Machine-learning estimates, not calculations

estimated HSE06 gives the first-neighbour pair formed by the C-on-N substitution and Zn at a site normally held by Al in wurtzite AlN (remark: shallow levels aren't counted) a +4/+3 level relative to the VBM of 0.85 eV.
ML-HSE06 gives the nearest-neighbour configuration of one Si atom in place of a host Al atom and Ba at a site normally held by Al in alpha-Al2O3 (R-3c) (remark: shallow levels aren't counted) a position of the +2/+1 level above the VBM of 0.84 eV.
ML-estimated HSE06 gives a complex of an O_N substitution and interstitial lithium in wurtzite GaN (P63mc) (remark: shallow levels aren't counted) an energy of the +2/0 transition above the valence band top of 3.09 eV.
surrogate HSE06 gives O on Ge's site next to interstitial Li in zinc-blende SiGe (F-43m) (an ordered alloy) (remark: shallow levels aren't counted) a position of the 0/-1 level above the VBM of 0.68 eV.
ML-predicted HSE06 gives a fluorine interstitial beside an oxygen vacancy in monoclinic ZrO2 (remark: shallow levels aren't counted) a transition level above valence band (0/-1) of 4.38 eV.
ML-HSE06 predicts that an interstitial O atom immediately neighbouring a single Re atom replacing Hf in monoclinic HfO2 (remark: shallow levels aren't counted) has a +1/0 level relative to the VBM of 2.31 eV.
ML-estimated HSE06 gives a complex of Re at a Mo site and substitutional Re on the Mo sublattice in 2H-MoS2 (P63/mmc) (remark: shallow levels aren't counted) a +2/+1 level, VBM-referenced of 0.43 eV.
estimated HSE06 predicts that a nearest-neighbor pair of a hafnium atom occupying a gallium site and a Cu_Ga substitution in beta-Ga2O3 (remark: shallow levels aren't counted) has a ε(0/-1) − E_V of 2.38 eV.
ML-predicted HSE06 predicts that substitutional Si on the C sublattice beside Cl in place of one Si atom in 4H-SiC (remark: shallow levels aren't counted) has a transition level above valence band (0/-1) of 2.52 eV.
ML-predicted HSE06 predicts that S in place of one Si atom paired with a Sc_Si substitution in diamond cubic Si (Fd-3m) (remark: shallow levels aren't counted) has a transition level above valence band (+1/0) of 0.92 eV.
estimated HSE06 predicts that a nearest-neighbor pair of K at a Ge site and As replacing a Ge atom in germanium (remark: shallow levels aren't counted) has a position of the +1/0 level above the VBM of 0.06 eV.
estimated HSE06 gives the nearest-neighbour pair of substitutional Ca on the In site and the Sn-on-In substitution in InGaZnO4 (P2/m) (an ordered alloy) (remark: shallow levels aren't counted) a ε(+1/0) − E_V of 0.14 eV.
ML-HSE06 predicts that F at a site normally held by O as a nearest neighbour of the K_Hf substitutional defect in HfZrO4 (Pc) (an ordered alloy) (remark: shallow levels aren't counted) has a +2/+1 charge-state transition energy above the VBM of 0.81 eV.
estimated HSE06 predicts that Mg in place of one B atom next to a Li interstitial in cubic BN (remark: shallow levels aren't counted) has a +1/0 ionization level above the VBM of 0.18 eV.
ML-predicted HSE06 gives the Mg_C-Li_i pair in C (Fd-3m) (remark: shallow levels aren't counted) a +1/0 level relative to the VBM of 1.39 eV.
ML-HSE06 predicts that the 1NN complex of Zn occupying one In site with interstitial Cu in bixbyite In2O3 (remark: shallow levels aren't counted) has a +1/0 thermodynamic level (from VBM) of 2.04 eV.
ML-estimated HSE06 predicts that a nearest-neighbor pair of a Cr atom at an interstitial site and a Sc atom occupying a Sn site in rutile SnO2 (P42/mnm) (remark: shallow levels aren't counted) has a transition level above valence band (+2/+1) of 1.97 eV.
surrogate HSE06 predicts that Lu occupying one Ga site as a nearest neighbour of the Ga-on-As substitution in zinc-blende GaAs (remark: shallow levels aren't counted) has a transition level above valence band (0/-1) of 0.59 eV.
ML-predicted HSE06 gives a complex of a single Hf vacancy and Mo occupying one Si site at nearest-neighbour separation in zircon-type HfSiO4 (remark: shallow levels aren't counted) a 0/-2 charge-state transition energy above the VBM of 1.54 eV.
ML-HSE06 gives a single Zn atom replacing Y as a nearest neighbour of a vacancy left by a missing O atom in bixbyite Y2O3 (remark: shallow levels aren't counted) a transition level for +1/0 relative to the VBM of 3.68 eV.